| Formula | Space group | Theory | m_h* [m_0] |
|---|---|---|---|
| As4 Ga5 P1 | No. 3 | ML-r²SCAN+rVV10 | 0.40 |
| LaLiLuO6 | C2 | ML-DFT (r2SCAN) | 5.3 |